Estimates, from a fitted model

Columns: ML-estimated Young's modulus [GPa]; ML-estimated bulk modulus [GPa]
Y4Mn4Sn7 is 96 71
P$\bar{6}$2m Gd$_{6}$MnAs$_{2}$ is 79 54
Hf$_{4}$HSN$_{4}$ is 268 186
CCd$_{3}$N is 84 86
Dy1 Pd3 S1 is 108 123
yttrium sesquiselenide (Y$_{2}$Se$_{3}$) is 66 55
Zr0.9Ti1.1O4 is 225 168
F-43m CuCdInS3 is 59 65
Ag$_{2}$S$_{0.9}$Se$_{0.1}$ is 28.1 60
Ca$_{0.42}$Ni$_{4}$Sb$_{4.7}$Sn$_{7.3}$ is 107 84
B$_{4}$N is 488 213
Ru$_{0.5}$Ti$_{0.5}$S$_{2}$ is 95 60
I4$_{1}$/amd NiZrN$_{2}$ is 301 198
Fe4 N12 Nd1 is 145 108
Ti$_{0.7}$Nb$_{0.3}$C is 494 260
ZrPd5 is 187 182
Sr$_{3}$Lu$_{4}$Se$_{9}$ is 71 53
W2Si0.2B0.8 is 429 340
yttrium zirconate (Y$_{2}$Zr$_{2}$O$_{7}$) is 233 167
Al$_{3}$Si$_{6}$N$_{11}$ is 329 214
Ti$_{3}$GaBN is 307 190
MnSi$_{0.98}$Ge$_{0.02}$ is 267 166
Nb$_{0.3168}$Ta$_{0.0132}$Fe$_{0.22}$Al$_{0.45}$ is 248 170
Zr$_{1.56}$Ni$_{2}$C$_{1.44}$ is 216 196
Y2Pt17 is 206 231
Ti$_{0.65}$Ta$_{0.11}$V$_{0.2376}$Nb$_{0.0024}$C is 471 258
Ta$_{2}$RhC is 285 266
RbInHS$_{5}$ is 26.0 17.8
NaZrH$_{6}$C$_{2}$ is 56 33.3
Mn$_{3}$Ga$_{0.33}$Sn$_{0.67}$C is 170 128
MgSc$_{4}$Ge$_{4}$ is 142 90
P6$_{3}$/mmc SiSe$_{2}$As$_{2}$ is 31.5 18.9